Estimated by a model fitted to DFT

According to estimated r2SCAN+rVV10, a film of tetragonal FePd(001) on rutile-type IrO2(100) has a work of separation of 5.14 J/m².
At the estimated r2SCAN+rVV10 level, a film of body-centered cubic Mo(110) on rutile-type IrO2(110) shows a work of separation of 4.37 J/m².
At the estimated r2SCAN+rVV10 level, a film of bct In(110) on B2 PrHg(111) shows a work of separation of 1.85 J/m².
According to estimated r2SCAN+rVV10, a film of AlB2-type ThNi2(10-11) on cubic AuZn(100) has a work of separation of 2.73 J/m².
According to estimated r2SCAN+rVV10, Cmcm TaB(010) on Im-3m Cr(110) has a work of separation of 4.94 J/m².
At the estimated r2SCAN+rVV10 level, a film of tetragonal TiAl(001) on NaCl-type TbAs(100) shows a work of separation of 3.03 J/m².
According to estimated r2SCAN+rVV10, a film of hexagonal BaAg5(11-21) on β-DyH2(111) has a work of separation of 1.41 J/m².
At the estimated r2SCAN+rVV10 level, a film of NaCl-type TbAs(100) on rhombohedral NiS(02-21) shows a work of separation of 1.27 J/m².